Machine-learning estimates, not calculations

film of strontium(111) on FeSi-structured rhodium silicide (001); ML-predicted r2SCAN+rVV10 (remark: this method has passed no lab check, and failed one on pairs that react); separation work: 1.97 J/m2
ruthenium aluminide (110) [Pm$\bar{3}$m]/strontium zirconate (010) [Pnma] stack; ML-predicted r2SCAN+rVV10 (remark: this method failed a lab check: work of separation); ideal work of separation (W$_{sep}$): 1.65 J/m2
nickel(111) [Fm$\bar{3}$m]/Ag$_{3}$Sn(001) [Pmmn] stack; ML-predicted r2SCAN+rVV10; ideal work of separation (W$_{sep}$): 2.62 J/m2
silver(111) [Fm$\bar{3}$m]/titanium(III) oxide (0001) [R$\bar{3}$c] stack; ML-predicted r2SCAN+rVV10; ideal work of separation (W$_{sep}$): 1.73 J/m2
iridium oxide (100) [P4$_{2}$/mnm]/Ti$_{2}$AlN(0001) [P6$_{3}$/mmc] stack; ML-predicted r2SCAN+rVV10; ideal work of separation (W$_{sep}$): 6.57 J/m2
Pnma Ir3Si4(100) on P6/mmm BaAg5(10-10); ML-predicted r2SCAN+rVV10; ideal work of separation (W$_{sep}$): 2.14 J/m2
BST50(100) [I4mm] [perovskite (110)]/praseodymium(III) oxide (110) [Ia$\bar{3}$] stack; ML-predicted r2SCAN+rVV10; ideal work of separation (W$_{sep}$): 1.72 J/m2
Fm-3m Ni(111) on F-43m AgI(111)A; ML-predicted r2SCAN+rVV10 (remark: this method failed a lab check: work of separation); ideal work of separation (W$_{sep}$): 1.28 J/m2
Cs$_{2}$HgO$_{2}$(110) [I4/mmm]/lead iodide (0001) [P6$_{3}$mc] stack; ML-predicted r2SCAN+rVV10; ideal work of separation (W$_{sep}$): 0.22 J/m2
Pm-3m LuMg(110) on Fm-3m PbSe(110); ML-predicted r2SCAN+rVV10 (remark: this method failed a lab check: work of separation); ideal work of separation (W$_{sep}$): 1.81 J/m2
Ru$_{7}$B$_{3}$(0001) [P6$_{3}$mc]/titanium(10$\bar{1}$0) [P6$_{3}$/mmc] stack; ML-predicted r2SCAN+rVV10; ideal work of separation (W$_{sep}$): 6.1 J/m2
CsS(010) [Immm]/beryllium carbide (111) [Fm$\bar{3}$m] stack; ML-predicted r2SCAN+rVV10; ideal work of separation (W$_{sep}$): 0.37 J/m2